# Neural-network predictions for materials that may not exist

We ran ML-r2SCAN on Ni₂Mn₂C₃(100) surface (space group I4/mmm, no. 139) and found that its work function is 4.7 eV. When YNi₅B₂(013) surface (space group Immm, no. 71) is calculated with ML-r2SCAN, the work function is 4.1 eV. When Hf₃Ti₃Mo₂N₁₂(001) surface (space group I4mm, no. 107) is calculated with ML-r2SCAN, the work function is 5.3 eV. We ran ML-PBEsol on Ti₂Mo₃H(001) surface (space group I4̄m2, no. 119) and found that its work function is 4.0 eV.